Provenance: each value below was estimated by a machine-learned model emulating the named method, and none was calculated or measured. Some random noise has been added.

For one scandium atom in an interstitial position at the interface that Si(001) forms with Li (remark: an idealized interface), surrogate DFT-r2SCAN gives the segregation energy per atom (most stable interface position minus a position inside the semiconductor) as -0.7 eV.
As for Ag on SiGe(001) with an interstitial ruthenium atom at the interface (remark: an idealized interface), the interface segregation energy (referenced to the dopant inside the semiconductor, negative if the best interface site attracts it) with surrogate DFT-r2SCAN comes out at -0.4 eV.
In surrogate DFT-HSE06, the association energy (> 0 is attractive) for neutral pair from neutral constituents associated with an In-on-Ti substitution paired with a C-on-O substitution (In_Ti–C_O) in antiferrodistortive strontium titanate is 0.32 eV.
Estimated dopant segregation energy (positive if the dopant prefers the semiconductor interior to every interface site) for a substitutional carbon atom at the plane of contact between Ru2Si and SiGe(110) (remark: an idealized interface) (surrogate DFT-r2SCAN): 0.9 eV.
Surrogate DFT-HSE06 puts the association energy (neutral defects, isolated defects minus complex) for Hf on Si's site next to Hf on Si's site in diamond cubic Si (Fd-3m) at about 1.4 eV.
